1. a-SiO₂/a-HfO₂ interface with P–Sn oxide interlayer (cation ratio 75:25): ML-DFT-r2SCAN (remark: a learned potential made the glass; this method failed a lab check; the HfO2 is largely crystalline) ΔVth -0.425 V
2. amorphous SiO2/HfO2 with an oxide layer of 75% Ba and 25% In: ML-DFT-r2SCAN (remark: a learned potential made the glass; this method failed a lab check; the HfO2 is largely crystalline) ΔVth -1.149 V
3. a-SiO₂/a-HfO₂ interface with Y–Ti oxide interlayer (cation ratio 75:25): ML-DFT-r2SCAN (remark: a learned potential made the glass; this method failed a lab check; the HfO2 is largely crystalline) ΔVth -0.276 V
4. amorphous SiO2/HfO2 with an oxide layer of 75% Na and 25% Mg: ML-DFT-r2SCAN (remark: a learned potential made the glass; this method failed a lab check; the HfO2 is largely crystalline) ΔVth -1.325 V
5. a-SiO₂/a-HfO₂ interface with Ba–Bi oxide interlayer (cation ratio 50:50): ML-DFT-r2SCAN (remark: a learned potential made the glass; this method failed a lab check; the HfO2 is largely crystalline) ΔVth -1.160 V
6. a-SiO₂/a-HfO₂ interface with Nb–Ti oxide interlayer (cation ratio 75:25): ML-DFT-r2SCAN (remark: a learned potential made the glass; this method failed a lab check; the HfO2 is largely crystalline) ΔVth -0.199 V
7. a-SiO₂/a-HfO₂ interface with Eu–Ce oxide interlayer (cation ratio 75:25): ML-DFT-r2SCAN (remark: a learned potential made the glass; this method failed a lab check; the HfO2 is largely crystalline) ΔVth -0.434 V
8. a-SiO₂/a-HfO₂ interface with In–Nb oxide interlayer (cation ratio 50:50): ML-DFT-r2SCAN (remark: a learned potential made the glass; this method failed a lab check; the HfO2 is largely crystalline) ΔVth -0.139 V
9. a-SiO₂/a-HfO₂ interface with Sr–Nb oxide interlayer (cation ratio 50:50): ML-DFT-r2SCAN (remark: a learned potential made the glass; this method failed a lab check; the HfO2 is largely crystalline) ΔVth -0.661 V
10. a-SiO₂/a-HfO₂ interface with Ti–Yb oxide interlayer (cation ratio 75:25): ML-DFT-r2SCAN (remark: a learned potential made the glass; this method failed a lab check; the HfO2 is largely crystalline) ΔVth -0.066 V
11. a-SiO₂/a-HfO₂ interface with Ba–Gd oxide interlayer (cation ratio 50:50): ML-DFT-r2SCAN (remark: a learned potential made the glass; this method failed a lab check; the HfO2 is largely crystalline) ΔVth -0.970 V
12. a-SiO₂/a-HfO₂ interface with P–Ti oxide interlayer (cation ratio 50:50): ML-DFT-r2SCAN (remark: a learned potential made the glass; this method failed a lab check; the HfO2 is largely crystalline) ΔVth -0.310 V